BaCa2As2 in P-3m1, As-site vacancy (V_As), growth conditions most conducive to defect formation | ML-r2SCAN+rVV10 with HSE06 band edges (remark: further charges may be stable) | formation energy for E_F in the middle of the band gap 0.66 eV
NdScCl3 in C2/m | ML-r2SCAN+rVV10 | bulk modulus B_0 29.7 GPa
titanium nitride (100) on strontium selenide (100) | ML-r2SCAN+rVV10 (remark: this method failed a lab check) | interfacial work of separation 0.56 J/m^2
CsSnAs in P6_3mc | ML-r2SCAN | ΔH_f -0.48 eV/atom
hafnium (10-10)/1L-GaTe | ML-r2SCAN+rVV10 with HSE06 band edges (remark: this method failed a lab check) | Φ_Bn 1.20 eV
BaCu2Zn4Al in Immm | ML-r2SCAN | predicted energy band gap 0.00 eV
Ba6SiSe5O3 in P-1, neutral Si-site vacancy (V_Si), Si-rich | ML-r2SCAN | defect formation energy 7.61 eV
Cd3SiO5 in P4/nmm, Cl incorporated on the O sublattice (Cl_O) | ML-r2SCAN with HSE06 band edges (remark: further charges may be stable) | charge-state transition level (+1/0) referenced to the VBM 2.48 eV